| formula | space group | case | theory | wavenumber below which vibrational modes carry 90% of the heat current [cm^-1] |
|---|---|---|---|---|
| Zn3CaO4 | Pm-3n, #223 | T/K = 300 | ML-r2SCAN | 172 |
| ZnMnFe4O8 | F-43m | at 300 K | ML-r²SCAN+U | 158 |
| Sn2Se9P2 | C2/m, #12 | T/K = 300 | ML-r2SCAN | 78 |
| KPdIO6 | P312 | at 300 K | ML-r2SCAN | 196 |